Within an ML model of a learned potential, Sr$_{0.38}$Si$_{0.33}$Al$_{0.29}$O$_x$N$_y$ glass (N/(N+O) = 0.29) is found to have a density ρ of 3.54 g/cc. A Ge vacancy defect in BeGeP$_2$ (P-4m2, tetragonal) was studied in ML-r2SCAN with HSE06 band edges (remark: further charges may be stable), where its ε(+/0) − E$_v$ equals 0.36 eV. C$_{31}$H$_5$Zn$_{64}$ glass (ρ = 1.956 g/cm³) was studied in ML-r2SCAN+rVV10 (remark: a learned potential made the glass), where its modulus of elasticity in tension equals 88 GPa. Within an ML model of a learned potential, amorphous Si43Te57 is found to have a density ρ of 4.11 g/cc. Within ML-r2SCAN meta-GGA, CuAg$_4$PdAu$_{12}$ (Pmm2, orthorhombic) is found to have an E$_{form}$ of -0.05 eV per atom. BaRaWN$_2$O$_2$ (Imm2, orthorhombic) was studied in ML-r2SCAN meta-GGA (remark: without LO-TO splitting), where its ω$_{max}$(Γ) equals 914 cm-1. Within ML-r2SCAN+rVV10 with HSE06 band edges, the TaN(10-11) (P-62m)/tetragonal ZrO$_2$(100) contact, fit 2 (remark: this method failed a lab check) is found to have an electron Schottky barrier of 1.40 eV. Zr$_2$OsPd$_8$Rh (R-3m, rhombohedral) was studied in ML-r2SCAN meta-GGA, where its incompressibility equals 201 GPa. Within ML-HSE06 with spin–orbit coupling, In0.75Al0.25As/Al0.0625Ga0.9375As on InP(110) (remark: this method failed a lab check) is found to have a valence band step from the second layer to the first layer of -0.12 eV. Mg on In's site in AgZn2InTe4 (I-42m) was studied in ML-HSE06 hybrid DFT (remark: further charges may be stable), where its ε(0/-) − E$_v$ equals 0.04 eV. AgLaSi2As4 (I-4) was studied in ML-r2SCANh, where its estimated band gap equals 0.77 eV. Nb$_3$Mo$_2$Pt (P4/mmm, tetragonal) was studied in ML-r2SCAN meta-GGA, where its estimated band gap equals 0.00 eV. Within ML-HSE06+D3, CaCuSbSe3 (P21/m) is found to have a static dielectric constant ε$_0$ of 51.9. ZnHf$_2$Zr$_3$Ta$_2$O$_{16}$ (P1, triclinic) (temperature: 300) was studied in ML-r2SCAN meta-GGA, where its average lattice thermal conductivity κ$_L$ at 300 K without isotope scattering (Boltzmann transport equation, r2SCAN) equals 3.8 W m⁻¹ K⁻¹. PdTe2 on InGaP2(110) was studied in ML-r2SCAN meta-GGA, where its interfacial energy equals 0.54 J m⁻². Within ML-r2SCAN meta-GGA, Cd2SeO5 (C2/c) is found to have a modulus of rigidity of 35.5 GPa.